crystal & space group & case & method & remark & result \\
\hline
β-calcium & - & indium dissolved at low concentration & ML-r2SCAN meta-GGA & - & E$_{sol}$ relative to the pure solute element -0.72 eV \\
SrBi2O4 & C2/m & Sr and Bi on each other's sites, charge: 0 & ML-r2SCAN+rVV10 & - & swap energy ΔE$_{swap}$ for two nearby atoms 1.21 eV \\
Ba$_{12}$Sr$_{8}$Sc$_{6}$In$_{4}$O$_{35}$ & #1 & - & ML-r2SCAN+rVV10 & - & hole effective mass 3.6 m0 \\
KNpCl6 & C2/m & - & ML-r2SCAN+rVV10 & - & E$_{form}$ -1.98 eV/atom \\
a-Si$_{0.44}$Al$_{0.28}$Hf$_{0.19}$Sr$_{0.09}$O$_{0.812}$N$_{0.638}$ & - & - & ML-r2SCAN+rVV10 & a learned potential made the glass & per-atom formation energy -2.33 eV/atom \\
ScZn9Cu7Rh8 & Pm & - & ML-r2SCAN meta-GGA & - & G 61 GPa \\
TaSn$_{2}$/GaN(0001) & - & - & ML-r2SCAN with HSE06 band edges & this method failed a lab check & n-type barrier height 0.49 eV \\
magnesium tellurite (MgTeO$_{3}$) & #148 & (0001) slab, from the bulk band edges & ML-HSE06 hybrid DFT & - & ionisation energy 5.91 eV \\